Surrogate-model predictions

Formula, Space group, System, Functional, Result
zinc-blende GaAs, F-43m, substitutional strontium on the gallium sublattice next to interstitial fluorine, ML-estimated HSE06, charge-conserving binding energy for Sr_Ga(-1) + F_i(+1) → Sr_Ga–F_i(0) 0.84 eV
"In0.5Ga0.5As, with In and Ga in alternate (001) planes (the real alloy is mostly random)", -, Ti substituting for Ga beside Sn replacing a Ga atom, ML-estimated HSE06, binding energy of the pair in charge state +2 -0.25 eV
"Hf0.5Zr0.5O2 in hafnia's polar orthorhombic form, with Hf and Zr in alternate (001) planes", -, F_O substitutional defect as a nearest neighbour of Re at a site normally held by Zr, estimated HSE06, binding energy in the neutral charge state 0.91 eV
anatase TiO2, -, Fe on Ti's site next to Ga on O's site, ML-estimated HSE06, binding energy at E_F = the conduction band's bottom 0.5 eV
4H-SiC, -, Mo on C's site next to interstitial C, ML-estimated HSE06, "complex binding energy, Mo_C(0) + C_i(-2) → Mo_C–C_i(-2) 1.89 eV"
α-Al2O3, -, complex of Sc at a site normally held by Al and the Be_Al substitutional defect at nearest-neighbour separation, estimated HSE06, binding energy for E_F pinned at the conduction band's bottom -0.04 eV
wurtzite GaN, P63mc, vacancy left by a missing N atom next to a single La atom replacing Ga, estimated HSE06, binding energy with the Fermi level at mid-gap 0.99 eV
silicon, -, Al_Si-Fe_Si complex, estimated HSE06, pair binding energy (Al_Si(-1) + Fe_Si(0) → Al_Si–Fe_Si(-1)) 0.16 eV
zinc-blende InP, F-43m, Cd on In's site next to Cl on P's site, ML-estimated HSE06, Fermi-level-dependent binding energy at the valence band's top 0.98 eV
ferroelectric orthorhombic HfO2, -, complex of N replacing an O atom and a vacancy on the O site, ML-estimated HSE06, E_B (neutral) 2.37 eV
monoclinic Ga2O3, -, B_Ga-Mg_Ga pair, ML-predicted HSE06, fixed-charge binding energy for B_Ga(0) + Mg_Ga(-1) → B_Ga–Mg_Ga(-1) 0.16 eV
monoclinic ZrO2, -, single Sc atom replacing Zr next to the O interstitial, surrogate HSE06, binding energy in the neutral charge state 0.9 eV
diamond (C), -, rhenium replacing a carbon atom paired with a fluorine atom at an interstitial site, ML-estimated HSE06, defect-pair binding energy for Re_C(+3) + F_i(-1) → Re_C–F_i(+2) 3.48 eV
wurtzite ZnO, -, substitutional Ge on the Zn site directly beside a single Ge atom replacing Zn, ML-predicted HSE06, binding energy for E_F pinned at mid-gap -1.64 eV
rhombohedral LaAlO3, -, Mg at an Al site beside C at an O site, ML-predicted HSE06, pair binding energy (C_O(+4) + Mg_Al(-1) → C_O–Mg_Al(+3)) 1.13 eV
diamond-cubic Ge, -, 1NN complex of interstitial Be with N substituting for Ge, surrogate HSE06, binding energy with the Fermi level at the valence band's top 1.58 eV